Output of a DFT surrogate for possibly hypothetical materials.

ML-r2SCAN+rVV10 run on amorphous Si70B21La5Na4 oxide (remark: a learned potential made the glass) finished: average bond length = 1.690 Å